According to ML-r²SCAN, monoclinic Ca3N6Si2Sr2(11-2) in C2/m has an ionisation energy of 2.47 eV. At the ML-r2SCAN+rVV10 level, the Ti(0001)/BeAl2O4(100) (olivine structure) interface (remark: this method failed a lab check) shows a W_sep of 2.51 J/m2. At the ML-r²SCAN level, monoclinic Ta3Te4 in C2/m shows a Drude plasma energy ħΩ_p of 1.96 eV. At the ML-HSE level, orthorhombic Cr14VZn in Cmmm shows a predicted band gap of 0.00 eV. According to ML-r²SCAN, amorphous CoZrP (atomic ratio Co:Zr:P = 38:35:27, density 2.628 g/cm³) (remark: a learned potential made the glass) has a low-frequency dielectric constant of 17.9. At the ML-HSE level, a (010) slab of orthorhombic rubidium tetrathiophosphate (Rb3PS4) in Pnma (from the bulk band edges) shows an ionisation energy of 4.43 eV. At the ML-r2SCAN, quasi-harmonic to first order level, trigonal Cs2F4O8W3 in P3m1 shows an average linear CTE at 300 K (r2SCAN) of 17.5 ×10⁻⁶ K⁻¹. According to ML-r2SCAN+U, triclinic InLiO8S2 in P-1 (at 300 K) has a lattice thermal conductivity without isotope scattering of 1.71 W/(m K). At the ML-r²SCAN level, tetragonal Cr2O8RbY in I-4 shows a static k value of 10.9. At the ML-r2SCAN+U level, monoclinic Ni3O8PV in C2/m shows a hole mass of 3.9 mₑ. According to ML-HSE, BaSiTe3 in P-1 has a predicted band gap of 1.53 eV. According to ML-r2SCAN with HSE06's shift, amorphous Ag12Se70Te18 (remark: a learned potential made the glass; this method failed a lab check) has a predicted E_g (Tauc) of 0.70 eV. At the ML-r2SCAN with HSE06 band edges level, Cl on O's site in GeHf3O8 in P3221 (remark: further charges may be stable) shows an E(+/0) - E_VBM of 4.74 eV. At the ML-HSE level, N vacancy in MgPbN2 in R-3m (remark: further charges may be stable) shows an E(+/0) - E_VBM of 1.29 eV. At the ML-r2SCANh level, monoclinic MgO6Y2Zr in P2_1/c shows a high-frequency dielectric constant of 3.94. According to ML-r²SCAN, the (001) surface of Ir2Pt3Au4 in Fmmm has a work function of 5.14 eV. According to ML-GGA-PBEsol, rhombohedral B6Mn5V2 in R-3m has an electrical resistivity at 300 K of 42.7 μΩ-cm. According to ML-r2SCAN with HSE06 band edges, antisite Ho on the Na sublattice in NaHoTi2O6 in Pmn2_1 (remark: further charges may be stable; 4f levels left out) has an E(0/-) - E_VBM of 4.02 eV. According to ML-r²SCAN, amorphous Si–Sc–Al–O–N (31.9 at.% Si, 4.2 at.% Sc, 2.3 at.% Al, 37.6 at.% O and 24 at.% N) (remark: a learned potential made the glass) has a form. energy of -2.19 eV atom⁻¹. At the ML-r2SCAN+rVV10 with HSE06 band edges level, the Re(0001)/SrMoO4(001) (scheelite structure) interface shows a φ_Bn of 0.97 eV. According to ML-r²SCAN, tetragonal AgF4Y in P4/mmm has a CBM effective mass of 0.59 mₑ. At the ML-r2SCAN+rVV10 level, orthorhombic FGaO in Pca2_1 shows a CBM effective mass of 0.38 mₑ. At the ML-r²SCAN level, monoclinic AgCaScTe3 in P2_1/m shows a CBM effective mass of 0.50 mₑ. According to ML-RPBE, the (201) surface of Ca2Ni2Sn in P4/mbm has an E_ad of H using RPBE of -0.55 eV. According to ML-r²SCAN, hexagonal Ga5Pb4 in P6_3/mcm has a predicted band gap of 0.00 eV. According to ML-r2SCAN with HSE06 band edges, F_{Te} in monoclinic ordered Cs2Te0.25Se0.75 in Pm (in the growth that favours it most) (remark: further charges may be stable) has a midgap formation energy of 0.19 eV. According to ML-r²SCAN, a dilute Ga solute in Ti in P63/mmc has a dissolution energy from the elemental solute of -1.15 eV. At the ML-r2SCAN+rVV10 level, amorphous Ta19.5Ba5.4Ti3.8Ge3.2O68.1 (remark: a learned potential made the glass) shows an energy of formation from the elements of -3.03 eV atom⁻¹. According to ML-r2SCAN+U, with HSE06's ε∞, monoclinic nickel tungstate (NiWO4) in C2/m has a static k value of 9.4. At the ML-r²SCAN level, trigonal Al5Ho3O12 in P3m1 shows a high-frequency dielectric constant of 3.48. According to ML-r²SCAN, monoclinic Al3Ga6Mo3Si in C2/m has a bulk elastic modulus of 138 GPa. According to ML-r2SCAN+rVV10, the Co(0001)/SiO2(001) (α-cristobalite structure) interface (remark: this method failed a lab check) has a W_sep of 2.04 J/m2.